A fitted model's guesses for real and hypothetical materials (not simulated directly).

[ML-r2SCAN+rVV10] monoclinic In6Sb2Se5S (Pm): bulk modulus = 27.0 GPa
[ML-r2SCAN meta-GGA] MgMnAu2 (Fm-3m): bulk modulus = 109 GPa
[ML-r2SCAN+rVV10] Rh(001) on BaO(110) (rock salt structure) (remark: this method failed a lab check): work of separation = 1.63 J/m²
[ML-r2SCAN+rVV10] ML ZrS3 in contact with Fe(110): unrelaxed work of separation = 3.64 J/m²